# A fitted model's guesses (not simulated directly)

Compound & Symmetry & Functional & Remark & Maximum zone-center phonon frequency (no LO-TO splitting) [cm⁻¹] \\
\hline
Cs2PuSb10O28 & No. 143 & ML-r2SCAN+U & without LO-TO splitting & 827 \\
GdZnAl11O19 & No. 186 & ML-DFT-r2SCAN & without LO-TO splitting & 886 \\